Estimated by a model fitted to DFT

| Crystal | Space group | System | Functional | Remark | Result |
|---|---|---|---|---|---|
| zincblende Si0.5Ge0.5 | - | Br-P pair (Br_Ge–P_Si), ordered arrangement of the alloy atoms | ML-HSE06 hybrid DFT | - | binding energy Eb for Br_Ge[1+] + P_Si[1+] -> (Br_Ge-P_Si)[2+] (energy released on pairing) 0.42 eV |
| baddeleyite-type HfO2 | - | F-Fe pair (F_O–Fe_Hf) | ML-HSE06 hybrid DFT | - | binding energy Eb for F_O[1+] + Fe_Hf[0] -> (F_O-Fe_Hf)[1+] (energy released on pairing) 0.18 eV |
| hafnon (HfSiO4) | - | As-Be pair (As_O–Be_Si) | ML-estimated HSE06 hybrid DFT | shallow levels aren't counted | (1-/2-) charge transition level above the VBM 4.06 eV |
| bulk 2H-MoS2 | P63/mmc | Si_i diffusion, charge state +4 | ML-HSE06 hybrid DFT | - | migration barrier 1.62 eV |
| α-quartz SiO2 | P3221 | Re_i diffusion, charge state +2 | ML-predicted HSE06 hybrid DFT | - | migration barrier 1.04 eV |
| B4 ZnO | - | Li-Zn pair (Li_i–Zn_i) | ML-predicted HSE06 hybrid DFT | shallow levels aren't counted | (3+/1+) charge transition level above the VBM 2.28 eV |
| MgO | Fm-3m | Ag migration by the interstitial mechanism, rock-salt, charge +2 | surrogate r2SCAN meta-GGA | - | migration barrier 0.92 eV |
| 3C-SiC | F-43m | Ga on C's site next to Pd on Si's site | ML-predicted HSE06 hybrid DFT | shallow levels aren't counted | (2+/1+) charge transition level below the CBM 2.2 eV |
| CuAu-I ordered InGaAs2 | P-4m2 | Ti on In's site next to interstitial H, an ordered alloy | ML-predicted HSE06 hybrid DFT | - | binding energy Eb for EF at the VBM (energy released on pairing) -0.25 eV |
| zincblende GaAs | F-43m | Ta_i diffusion, charge state +1 | ML-predicted HSE06 hybrid DFT | - | migration barrier 1.68 eV |
| diamond cubic Si | - | Pd-Na pair (Pd_Si–Na_i) | surrogate HSE06 hybrid DFT | - | binding energy Eb for Pd_Si[1-] + Na_i[1+] -> (Pd_Si-Na_i)[0] (energy released on pairing) 0.57 eV |
| wurtzite BeO | P63mc | B on Be's site next to Si on Be's site | estimated HSE06 hybrid DFT | - | binding energy Eb for EF at the VBM (energy released on pairing) -1.36 eV |
| hexagonal La2O3 | - | P-Be pair (P_La–Be_i) | ML-HSE06 hybrid DFT | - | binding energy Eb for P_La[0] + Be_i[0] -> (P_La-Be_i)[0] (energy released on pairing) 1.41 eV |
| w-AlN | - | B-C pair (B_Al–C_i) | ML-predicted HSE06 hybrid DFT | - | binding energy Eb for EF at midgap (energy released on pairing) 1.86 eV |
| monoclinic ZrO2 | P21/c | Mo_i diffusion, charge state +1 | ML-estimated HSE06 hybrid DFT | - | migration barrier 2.85 eV |
| c-BN | - | C-F pair (C_B–F_i) | ML-HSE06 hybrid DFT | shallow levels aren't counted | (1+/0) charge transition level below the CBM 5.19 eV |